Machine-learning estimates, not calculations

ML-predicted HSE06 run on 4H-SiC in P63mc, C vacancy beside In in place of one C atom (remark: shallow levels aren't counted) finished: ε(+2/+1) above the valence band maximum = 0.82 eV
surrogate HSE06 run on monoclinic HfO2, 1NN complex of the Mo-on-Hf substitution with substitutional Re on the Hf site (remark: shallow levels aren't counted) finished: transition level above valence band (+1/0) = 3.67 eV
ML-predicted HSE06 run on α-Al2O3, complex of a Lu_Al substitution and Sb substituting for Al finished: energy lowering upon pairing, Lu_Al(0) + Sb_Al(0) → Lu_Al–Sb_Al(0) = 0.27 eV
ML-HSE06 run on diamond cubic Si, Fe at an interstitial site immediately neighbouring Fe at an interstitial site finished: charge-conserving binding energy for Fe_i(0) + Fe_i(0) → Fe_i–Fe_i(0) = 0.35 eV
surrogate HSE06 run on monoclinic ZrO2 in P21/c, nearest-neighbour pair of one Fe atom in an interstitial position and C on the O sublattice (remark: shallow levels aren't counted) finished: position of the +4/+2 level above the VBM = 2.51 eV
ML-estimated HSE06 run on beta-Ga2O3 in C2/m, single Fe atom replacing Ga immediately neighbouring the Ti-on-Ga substitution (remark: shallow levels aren't counted) finished: location of ε(0/-1) above the valence band edge = 4.04 eV
ML-predicted HSE06 run on diamond-cubic Ge, interstitial Ge next to interstitial K finished: fixed-charge binding energy for Ge_i(0) + K_i(+1) + 2 e⁻ → Ge_i–K_i(-1) = 0.46 eV
estimated HSE06 run on zinc-blende GaP in F-43m, interstitial F atom in the first coordination shell of a single Ba atom replacing Ga (remark: shallow levels aren't counted) finished: transition level above valence band (+2/+1) = 0.01 eV